## SnI2O6F2 (#4)
ML-r2SCAN+rVV10 results
remark: without LO-TO splitting
ω_max(Γ): 841 1/cm

## TiO7N2 (#62)
ML-r²SCAN results
remark: without LO-TO splitting
ω_max(Γ): 1708 1/cm

## Ba3PO2N2H (#62)
ML-r²SCAN results
remark: without LO-TO splitting
ω_max(Γ): 2037 1/cm

## WZrTeO8 (#220)
ML-r²SCAN results
remark: without LO-TO splitting
ω_max(Γ): 987 1/cm

## GaErPo3 (#62)
ML-r2SCAN+U results
remark: without LO-TO splitting
ω_max(Γ): 190 1/cm

## Al3BN4 (#8)
ML-HSE06 results
remark: without LO-TO splitting
ω_max(Γ): 886 1/cm

## Zn2SSe (Cm)
ML-r2SCAN+rVV10 results
remark: without LO-TO splitting
ω_max(Γ): 308 1/cm

## Ba2Mg3Ni2Ag2 (Imma)
ML-r²SCAN results
remark: without LO-TO splitting
ω_max(Γ): 262 1/cm

## ScPt (Pm-3m)
ML-r²SCAN results
remark: without LO-TO splitting
ω_max(Γ): 184 1/cm

## Bi4GeSe3 (I4/mmm)
ML-r²SCAN results
remark: without LO-TO splitting
ω_max(Γ): 143 1/cm

## CrBiO3 (#23)
ML-r2SCAN+U results
remark: without LO-TO splitting
ω_max(Γ): 682 1/cm

## Hg7Cd7VSe16 (#84)
ML-r2SCAN+rVV10 results
remark: without LO-TO splitting
ω_max(Γ): 250 1/cm